Estimated by a model fitted to DFT

At the ML-estimated HSE06 level, an In_Hf substitution paired with niobium substituting for hafnium in monoclinic HfO2 shows a binding energy for E_F pinned at mid-gap of 0.34 eV.

At the ML-estimated HSE06 level, C on Si's site next to Na on C's site in 4H-SiC shows a binding energy (positive if they attract) (between neutral defects) of 2.55 eV.